Task: estimate the ML model of a learned potential result for amorphous Ta-doped HfO2 (17 cation % Ta).
Answer: density 5.71 g/cm³

Q: What does an ML model of a learned potential give for amorphous Sr-Si-La-O (cation ratio Sr:Si:La = 51:37:12)?
A: The density is 4.11 g/cm³.

Task: estimate the ML model of a learned potential result for amorphous Al36La6.3O46.2N11.5.
Answer: density 3.70 g/cm³

Q: What does an ML model of a learned potential give for amorphous germanium-arsenic-tellurium (20 at.% Ge, 33 at.% As and 47 at.% Te)?
A: The density is 5.14 g/cm³.

Q: What does an ML model of a learned potential give for amorphous Si67La24Sc9 oxide?
A: The density is 3.41 g/cm³.

Q: What does an ML model of a learned potential give for amorphous arsenic-antimony-sulfur (22 at.% As, 34 at.% Sb and 44 at.% S)?
A: The density is 4.23 g/cm³.

Task: estimate the ML model of a learned potential result for amorphous As69Ti31 oxide.
Answer: density 3.73 g/cm³

Q: What does an ML model of a learned potential give for amorphous Ge17Te66Ga17?
A: The density is 5.27 g/cm³.

Task: estimate the ML model of a learned potential result for amorphous Y-Al-Ta-O (cation ratio Y:Al:Ta = 46:45:9).
Answer: density 4.69 g/cm³

Task: estimate the ML model of a learned potential result for amorphous arsenic-selenium-sulfur (43 at.% As, 53 at.% Se and 4 at.% S).
Answer: density 4.16 g/cm³

Task: estimate the ML model of a learned potential result for amorphous La-Al-Si-Ta-O (cation ratio La:Al:Si:Ta = 40:39:12:9).
Answer: density 4.97 g/cm³

Task: estimate the ML model of a learned potential result for amorphous gallium-antimony-selenium (25 at.% Ga, 11 at.% Sb and 64 at.% Se).
Answer: density 4.80 g/cm³

Q: What does an ML model of a learned potential give for amorphous Mg-Al-La-O (cation ratio Mg:Al:La = 53:40:7)?
A: The density is 3.29 g/cm³.

Task: estimate the ML model of a learned potential result for amorphous germanium-arsenic-tellurium-selenium (29 at.% Ge, 20 at.% As, 18 at.% Te and 33 at.% Se).
Answer: density 4.65 g/cm³

Task: estimate the ML model of a learned potential result for amorphous Si-La-Y-O (cation ratio Si:La:Y = 42:33:25).
Answer: density 4.58 g/cm³

Task: estimate the ML model of a learned potential result for amorphous (Al0.46Ga0.45Y0.09)2O3.
Answer: density 3.81 g/cm³